# Properties predicted by machine learning for real and hypothetical materials

We ran an ML model of a learned potential on (La2O3)0.364(Al2O3)0.289(SiO2)0.182(TiO2)0.165 glass and found that its volumetric mass density is 4.64 g/cc. We ran an ML model of a learned potential on amorphous Si83Sc17 oxide and found that its volumetric mass density is 2.35 g/cc. We ran an ML model of a learned potential on Si17Sb25Se58 glass and found that its volumetric mass density is 4.22 g/cc. We ran an ML model of a learned potential on Ge18Sb6S76 glass and found that its volumetric mass density is 2.54 g/cc. We ran an ML model of a learned potential on amorphous La47As35Y18 oxide and found that its volumetric mass density is 5.27 g/cc. We ran an ML model of a learned potential on amorphous Si58Ta42 oxide and found that its volumetric mass density is 4.16 g/cc. When amorphous As24Ge18Se28S30 is calculated with an ML model of a learned potential, the volumetric mass density is 3.50 g/cc. When Ga9Ge4Se87 glass is calculated with an ML model of a learned potential, the volumetric mass density is 4.17 g/cc. When Ge29As32S39 glass is calculated with an ML model of a learned potential, the volumetric mass density is 3.65 g/cc. When Si0.47Sr0.38Ta0.08La0.07O0.971N0.436 glass is calculated with an ML model of a learned potential, the volumetric mass density is 4.24 g/cc. We ran an ML model of a learned potential on Ga0.51Ta0.49O1.522N0.312 glass and found that its volumetric mass density is 5.95 g/cc. When Ga8Ge31Si6Se55 glass is calculated with an ML model of a learned potential, the volumetric mass density is 4.44 g/cc.